Wherever a method is named below, the value is a machine-learned estimate of what it would give, not a calculation or measurement. Some random noise has been added.

Note on the nearest-neighbour configuration of one Al atom in an interstitial position and one Zn atom in an interstitial position in wurtzite AlN (remark: all defects neutral): defect-pair binding energy with ML-predicted HSE06 is about 0.09 eV.
For the first-neighbour pair formed by N at a site normally held by Se and the Ti-on-Zn substitution in zinc-blende ZnSe, ML-predicted HSE06 gives the neutral-pair binding energy as 3.86 eV.
What does ML-predicted r2SCAN give for the relaxed interfacial work of separation of TiAl(101) on tetragonal zirconia-type HfO2(101) with 6.7e14 atoms/cm² of F trapped beneath the film (remark: not checked against measurements)? about 0.7 J/m2.
Using ML-predicted r2SCAN, we find that the dopant segregation energy (best interface site relative to the semiconductor interior, negative if the interface is preferred) for the W (bcc)/Si(111) interface with Al occupying one Si site (remark: an idealized interface) is -1.5 eV.
System: Sc at an interstitial site where amorphous Hf2La2O7 meets Si(001) (remark: an idealized interface; a learned potential made the glass); functional: ML-predicted r2SCAN; minimum segregation energy (interface minus semiconductor interior, at the most favourable site): -2.9 eV.
Entry for an empty Ge lattice site and Au at a site normally held by Ge in adjacent positions in the Ge lattice: ML-predicted HSE06 neutral binding energy (referenced to the two isolated neutral defects, positive if pairing is favoured) = 1.13 eV.
Entry for Ni(111) on rutile-type SnO2(100) with 0.21 ML of Cl trapped beneath the film (remark: not checked against measurements): ML-predicted r2SCAN relaxed separation work = 0.3 J/m2.
Question: For the defect in silicon made by adding an interstitial vanadium atom to a complex of one vacancy and two Ga on adjoining lattice sites, what is the trapping energy (energy released when the neutral cluster binds one more neutral interstitial) in ML-predicted HSE06? Answer: about 2.7 eV.
